Machine-learning estimates, not calculations

With ML-estimated HSE06, we obtain for Cl on Si's site next to Ga on Si's site in 4H-SiC (P63mc) a binding energy of the complex formed via Cl_Si(+3) + Ga_Si(-1) → Cl_Si–Ga_Si(+2) of 1.39 eV.
Calculations on a nearest-neighbor pair of the O vacancy and Ga substituting for O in monoclinic ZrO2 with ML-HSE06 (remark: shallow levels aren't counted) yield a +2/+1 ionization level above the VBM of 2.64 eV.
Calculations on the nearest-neighbour configuration of the Mg_Ga substitutional defect and a single Ca atom replacing Ga in 3C-GaP with ML-predicted HSE06 (remark: shallow levels aren't counted) yield a position of the 0/-1 level above the VBM of 0.09 eV.
With ML-HSE06, we obtain for interstitially diffusing N in charge state -1 in HfO2 (polar orthorhombic) a migration barrier of 0.98 eV.
Calculations on the Zn_Al-Cl_i pair in α-Al2O3 with ML-predicted HSE06 yield an energy released by the reaction Zn_Al(-1) + Cl_i(+1) → Zn_Al–Cl_i(0) of 0.96 eV.
With ML-predicted HSE06, we obtain for Co on Si's site next to Nb on Si's site in diamond cubic Si (Fd-3m) a fixed-charge binding energy (q = 0) of 1.08 eV.
With ML-HSE06, we obtain for the 1NN complex of an extra H atom between lattice sites with P occupying one Si site in α-quartz SiO2 a neutral-state association energy of 4.17 eV.
Calculations on As_N + V_N complex in charge state +3 in AlN (wurtzite) with estimated HSE06 yield a migration barrier of 3.58 eV.
With surrogate HSE06, we obtain for N on O's site next to interstitial Cu in β-Ga2O3 (remark: shallow levels aren't counted) a +1/0 thermodynamic level (from VBM) of 2.31 eV.
Calculations on the Ag_Ga-Si_N complex in wurtzite GaN (P63mc) with ML-estimated HSE06 (remark: shallow levels aren't counted) yield an energy of the +3/+1 transition above the valence band top of 1.09 eV.
With ML-predicted HSE06 hybrid DFT, we obtain for interstitial Cr next to interstitial vanadium (V, which isn't a vacancy) in beta-Si3N4 (P63/m) a binding energy (positive if they attract) (Fermi level at the valence band's top) of -1.84 eV.